Estimates for ideal, clean interfaces

At the ML-estimated r2SCAN+rVV10 level, Pm-3n Cr3Si(100) on Fm-3m CdF2(111) (remark: this method failed a lab check: work of separation) shows a work of separation of 1.59 J/m². According to ML-estimated r2SCAN+rVV10, I4/mcm Ir3Si(001) on C2221 Y3TaO7(010) (remark: this method failed a lab check: work of separation) has a work of separation of 1.64 J/m².